# Surrogate-model predictions for materials that may not exist (not first-principles results)

[ML-r2SCAN with hybrid band edges] InGaP₂ covered by amorphous Hf₀.₆Al₀.₄O₁.₈ (remark: a learned potential made the glass; this method failed a lab check): electron barrier = 2.2 eV
[ML-r2SCAN with hybrid band edges] amorphous Ta0.6As0.4O2.5 on GaN (remark: a learned potential made the glass; this method failed a lab check): electron barrier = 1.5 eV
[ML-r2SCAN with hybrid band edges] GaN covered by amorphous Sc₀.₉Sr₀.₁O₁.₄₅ (remark: a learned potential made the glass; this method failed a lab check): electron barrier = 1.8 eV
[ML-r2SCAN with hybrid band edges] 4H-SiC covered by amorphous Al₀.₇B₀.₃O₁.₅ (remark: a learned potential made the glass; this method failed a lab check): electron barrier = 1.5 eV
[ML-r2SCAN with hybrid band edges] InGaAs₂ covered by amorphous BYO₃ (remark: a learned potential made the glass; this method failed a lab check): electron barrier = 3.6 eV
[ML-r2SCAN with hybrid band edges] GaN covered by amorphous Ca₀.₈Ge₀.₂O₁.₂ (remark: a learned potential made the glass; this method failed a lab check): electron barrier = 1.2 eV
[ML-r2SCAN with hybrid band edges] amorphous In0.7Y0.3O1.5 on 4H-SiC (remark: a learned potential made the glass; this method failed a lab check): electron barrier = -1.8 eV
[ML-r2SCAN with hybrid band edges] InGaP₂ covered by amorphous Ga₀.₉Zn₀.₁O₁.₄₅ (remark: a learned potential made the glass; this method failed a lab check): electron barrier = -0.1 eV
[ML-r2SCAN with hybrid band edges] 1L MoTe₂ covered by amorphous B₀.₆Nb₀.₄O₁.₉ (remark: a learned potential made the glass; this method failed a lab check): electron barrier = 0.3 eV
[ML-r2SCAN with hybrid band edges] 1L MoSe₂ covered by amorphous Hf₀.₇B₀.₃O₁.₈₅ (remark: a learned potential made the glass; this method failed a lab check): electron barrier = 2.0 eV
[ML-r2SCAN with hybrid band edges] GaN covered by amorphous Si₀.₆Ba₀.₄O₁.₆ (remark: a learned potential made the glass; this method failed a lab check): electron barrier = 2.6 eV
[ML-r2SCAN with hybrid band edges] 4H-SiC covered by amorphous P₀.₇Ta₀.₃O₂.₅ (remark: a learned potential made the glass; this method failed a lab check): electron barrier = 2.5 eV
[ML-r2SCAN with hybrid band edges] SiGe₃ covered by amorphous Sc₀.₈Mn₀.₂O₁.₄ (remark: a learned potential made the glass; this method failed a lab check): electron barrier = 1.9 eV
[ML-r2SCAN with hybrid band edges] GaN covered by amorphous Ta₀.₈Tb₀.₂O₂.₃ (remark: a learned potential made the glass; this method failed a lab check; 4f levels left out): electron barrier = 1.4 eV
[ML-r2SCAN with hybrid band edges] amorphous Ta0.6Zn0.4O1.63N0.18 on monolayer WSe2 (remark: a learned potential made the glass; this method failed a lab check): electron barrier = 0.8 eV
[ML-r2SCAN with hybrid band edges] AlGaAs₂ covered by amorphous Hf₀.₇Al₀.₃O₁.₈₅ (remark: a learned potential made the glass; this method failed a lab check): electron barrier = 1.5 eV
[ML-r2SCAN with hybrid band edges] 1L MoS₂ covered by amorphous Mg₀.₇Al₀.₃O₁.₁₅ (remark: a learned potential made the glass; this method failed a lab check): electron barrier = 3.0 eV
[ML-r2SCAN with hybrid band edges] SiGe covered by amorphous Ti₀.₉P₀.₁O₂.₀₅ (remark: a learned potential made the glass; this method failed a lab check): electron barrier = 0.6 eV
[ML-r2SCAN with hybrid band edges] amorphous Al0.5Ge0.5O1.07N0.46 on GaN (remark: a learned potential made the glass; this method failed a lab check): electron barrier = 1.4 eV
[ML-r2SCAN with hybrid band edges] amorphous Ta0.6Si0.4O2.3 on 4H-SiC (remark: a learned potential made the glass; this method failed a lab check): electron barrier = 0.8 eV
[ML-r2SCAN with hybrid band edges] GaN covered by amorphous Si₀.₈Al₀.₂O₁.₃₈N₀.₃₅ (remark: a learned potential made the glass; this method failed a lab check): electron barrier = 3.5 eV
[ML-r2SCAN with hybrid band edges] 4H-SiC covered by amorphous La₀.₆Lu₀.₄O₀.₉₁N₀.₃₉ (remark: a learned potential made the glass; this method failed a lab check): electron barrier = -0.3 eV
[ML-r2SCAN with hybrid band edges] amorphous Ga0.9Ba0.1O1.05N0.26 on monolayer MoTe2 (remark: a learned potential made the glass; this method failed a lab check): electron barrier = 0.2 eV
[ML-r2SCAN with hybrid band edges] 4H-SiC covered by amorphous Si₀.₇Tm₀.₃O₁.₈₅ (remark: a learned potential made the glass; this method failed a lab check; 4f levels left out): electron barrier = 2.1 eV